A fitted model's guesses for materials that may not exist (not simulated directly):

[an ML model of the study of adsorption in HSE06 (starting from r2SCAN's structures)] Ni₃C₄ (C2/m), (310)-oriented surface: C adsorption energy (HSE06) = 2.97 eV
[ML-r2SCAN+rVV10] RuAl(110) coating on Ti-terminated 211 MAX-structured Ti₂GaC(0001) (remark: this method failed a lab check): interfacial work of separation = 5.09 J m⁻²
[ML-r2SCAN+rVV10] Im-3m Ta(110) on Fd-3m LaNi2(100) (remark: this method failed a lab check): interfacial work of separation = 3.53 J m⁻²
[ML-HSE06 with spin–orbit coupling] Si₀.₀₉₃₇₅Ge₀.₉₀₆₂₅/Si₀.₂₁₈₇₅Ge₀.₇₈₁₂₅ interface, (001) orientation, at the in-plane lattice constant of GaAs (remark: this method failed a lab check): valence band offset ΔEv (positive if lower in Si₀.₂₁₈₇₅Ge₀.₇₈₁₂₅) = 0.10 eV
[ML-RPBE] SrAuBi (P63/mmc), (10-10) surface: carbon adsorption energy calculated with the RPBE functional = 4.35 eV
[ML-r2SCAN with hybrid band edges] amorphous Al₀.₆Sn₀.₄O₁.₇ in contact with GaN (remark: a learned potential made the glass; this method failed a lab check): conduction band offset ΔEc (positive if lower in GaN) = 0.13 eV
[ML-RPBE] Ga3Zn (I4/mmm), (112) surface: carbon adsorption energy calculated with the RPBE functional = 3.82 eV
[ML-r²SCAN] MgNi₅Ga₂ (I4/mmm), (114)-oriented surface: E_surf = 1.56 J m⁻²
[ML-r2SCAN+rVV10] Ba3AlS4Cl (Pnma), at 300 K: monoisotopic lattice thermal conductivity = 0.88 W/m·K
[ML-r2SCAN+rVV10] Tb₃CuSnSe₇ (P6₃): me* = 0.50 m₀
[ML-HSE06 with spin–orbit coupling] In₀.₁₂₅Ga₀.₈₇₅As/In₀.₄₃₇₅Ga₀.₅₆₂₅As₀.₇₅Sb₀.₂₅ interface, (110) orientation, at the in-plane lattice constant of Ge (remark: this method failed a lab check): valence band offset ΔEv (positive if lower in In₀.₄₃₇₅Ga₀.₅₆₂₅As₀.₇₅Sb₀.₂₅) = -0.53 eV
[ML-r2SCAN and r2SCAN+rVV10] FrAlS₂ (C2/c): static dielectric constant = 7.1